Rough figures, taken from calculations and perturbed at random

compound & symmetry & case & theory & remark & result \\
\hline
α-Al2O3 & R-3c & Zn-on-Al substitution with one H atom in an interstitial position as its nearest neighbour & approximate HSE06 & - & binding energy of the +2 complex 0.1 eV \\
2H-MoS2 & P63/mmc & S monovacancy directly beside one C atom in place of a host S atom & approximate HSE06 & - & fixed-charge binding energy for C_S(0) + v_S(0) → C_S–v_S(0) 1.2 eV \\
HfZrO4 & Pc & Sc at a site normally held by Hf in the first coordination shell of the Y-on-Zr substitution, an ordered alloy & approximate HSE06 & - & E_B (neutral) 0.68 eV \\
monoclinic ZrO2 & P21/c & Cl-on-O substitution with the N_O substitutional defect as its nearest neighbour & approximate HSE06 & the host may rearrange around Cl_O–N_O(+2) & complex binding energy, Cl_O(+1) + N_O(+1) → Cl_O–N_O(+2) 0.08 eV \\
wurtzite GaN & P63mc & Li substituting for Ga beside Be on the Ga site & approximate HSE06 & - & reaction energy gain for Be_Ga(-1) + Li_Ga(-2) → Be_Ga–Li_Ga(-3) -0.49 eV \\
rock-salt MgO & - & B substituting for Mg and a single Ti atom replacing Mg on neighbouring sites & approximate HSE06 & B_Mg–Ti_Mg can rearrange into a lower defect & binding energy (positive if they attract) (B_Mg(+1) + Ti_Mg(+2) → B_Mg–Ti_Mg(+3)) 0.32 eV \\
diamond-cubic Ge & - & complex of a N_Ge substitution and Sb in place of one Ge atom & approximate HSE06 & - & fixed-charge binding energy (q = 0) 0.96 eV \\
rutile SnO2 & - & Zn on the Sn sublattice immediately neighbouring F substituting for O & approximate HSE06 & - & Fermi-level-dependent binding energy at mid-gap 1.42 eV \\